{"compound": "LaNi2Al", "space_group": "P63/mmc", "method": "ML-r2SCAN meta-GGA", "reflectance at 650 nm [%]": 56.0}
{"compound": "V3Fe3Sn4", "space_group": "P3m1", "method": "ML-r2SCAN meta-GGA", "reflectance at 650 nm [%]": 52.4}
{"compound": "ZnAgAl", "space_group": "P21/c", "method": "ML-r2SCAN meta-GGA", "reflectance at 650 nm [%]": 72.5}
{"compound": "Y2CrGaSn", "space_group": "P4/mmm, tetragonal", "method": "ML-r2SCAN meta-GGA", "reflectance at 650 nm [%]": 49.8}
{"compound": "Cu3IrPd2Al3", "space_group": "P-62m, hexagonal", "method": "ML-r2SCAN meta-GGA", "reflectance at 650 nm [%]": 63.2}
{"compound": "SrZr5Mn4", "space_group": "P4/mmm, tetragonal", "method": "ML-r2SCAN meta-GGA", "reflectance at 650 nm [%]": 56.0}
{"compound": "Y3Sn2", "space_group": "P4/mbm, tetragonal", "method": "ML-r2SCAN meta-GGA", "reflectance at 650 nm [%]": 46.0}
{"compound": "La5Ga13", "space_group": "Cmmm", "method": "ML-r2SCAN meta-GGA", "reflectance at 650 nm [%]": 61.1}
{"compound": "Ce2Fe2I", "space_group": "P63/mmc, hexagonal", "method": "ML-r2SCAN+rVV10", "reflectance at 650 nm [%]": 46.4}
{"compound": "Au3Al2Ge4", "space_group": "C2/m, monoclinic", "method": "ML-r2SCAN meta-GGA", "reflectance at 650 nm [%]": 60.0}
{"compound": "HoPt2", "space_group": "Imma, orthorhombic", "method": "ML-r2SCAN meta-GGA", "reflectance at 650 nm [%]": 51.8}
{"compound": "SrCa12Mg10Zn9B", "space_group": "P3, trigonal", "method": "ML-r2SCAN meta-GGA", "reflectance at 650 nm [%]": 73.5}
{"compound": "La6Y20Cu6Ir3Ru4", "space_group": "P4mm, tetragonal", "method": "ML-r2SCAN meta-GGA", "reflectance at 650 nm [%]": 54.4}
{"compound": "Ti3Ba4Nb", "space_group": "P4/mmm", "method": "ML-r2SCAN meta-GGA", "reflectance at 650 nm [%]": 52.1}
{"compound": "Y2Sr4Ca3", "space_group": "Fmmm, orthorhombic", "method": "ML-r2SCAN meta-GGA", "reflectance at 650 nm [%]": 69.6}
{"compound": "Mg4La3", "space_group": "C2/m, monoclinic", "method": "ML-r2SCAN meta-GGA", "reflectance at 650 nm [%]": 69.7}